Estimated by a model fitted to DFT

orthorhombic BaPd (010) grown on tetragonal ScPO4 (110) by ML-predicted r2SCAN+rVV10 (remark: this method failed a lab check: work of separation) → interfacial work of separation 0.68 J/m²
hexagonal MnAs (10-10) grown on orthorhombic Y3Ge5 (001) by ML-predicted r2SCAN+rVV10 → interfacial work of separation 1.54 J/m²
monoclinic TiS3 (001) grown on perovskite SrBiO3 (010) by ML-predicted r2SCAN+rVV10 → interfacial work of separation 0.54 J/m²
hexagonal Be (10-11) grown on cubic K2Pt (111) by ML-predicted r2SCAN+rVV10 (remark: this method failed a lab check: work of separation) → interfacial work of separation 0.62 J/m²
hexagonal GaN (11-20) grown on orthorhombic Bi2SiO5 (100) by ML-predicted r2SCAN+rVV10 → interfacial work of separation 2.66 J/m²
Fm-3m Co2FeAl(110) on I-42d CuInS2(110) by ML-predicted r2SCAN+rVV10 (remark: this method failed a lab check: work of separation) → interfacial work of separation 1.8 J/m²
bcc W (100) grown on cubic V3Si (110) by ML-predicted r2SCAN+rVV10 → interfacial work of separation 5.84 J/m²
tetragonal Nb4O5 (101) grown on hexagonal Co (10-10) by ML-predicted r2SCAN+rVV10 → interfacial work of separation 2.51 J/m²